At the ML-r2SCAN+rVV10 level, C26H42Cl4N4O (P1) shows a conduction-band effective mass of 10.6 m₀.

According to ML-HSE06 hybrid DFT, Fe3CrH8 (C2) has a predicted Eg of 0.79 eV.

At the ML-r2SCAN meta-GGA level, Ga4Au3PtLa2 (P-4m2) shows a predicted Eg of 0.00 eV.

At the ML-r2SCAN+rVV10 with HSE06 band edges level, a substitutional In impurity at the Te site in BaTe3 (P-421m) (defect formation energy minimized over growth conditions) (remark: further charges may be stable) shows a midgap formation energy of 1.14 eV.

At the ML-r2SCAN meta-GGA level, ordered AlAs0.5Sb0.5 (I-42d) shows an enthalpy of formation of -0.41 eV atom⁻¹.

According to ML-r2SCAN meta-GGA, the (001) PbLi2SiO4 surface (I-42m) (from the bulk band edges) has an IP of 5.09 eV.

At the ML-r2SCAN+rVV10 level, the In (101)/ZrSi (210) (FeB structure) interface (remark: this method failed a lab check) shows a reversible work per unit area to separate the interface into two free surfaces of 1.63 J/m^2.

According to ML-r2SCAN meta-GGA, a neutral vacant Li site in USr2LiS5 (Cmc21) (in the lithium-rich limit) has a ΔEf of 3.17 eV.

At the ML-HSE06 hybrid DFT level, the (100) Rb2Si(H2P2O7)2·2H2O surface (P-1) (from the bulk band edges) shows an IP of 8.24 eV.

According to ML-r2SCAN+U+rVV10, Cs2Ni5Mn2Al2O14 (P-1) has a compression modulus of 71 GPa.

At the ML-r2SCAN+rVV10 level, S19Se49Sn32 glass (remark: a learned potential made the glass) shows a ΔEf of -0.26 eV atom⁻¹.

According to ML-r2SCAN meta-GGA, Si0.91Ta0.09OxNy glass (N/(N+O) = 0.4) (remark: a learned potential made the glass) has a predicted band gap (tail states included) of 2.44 eV.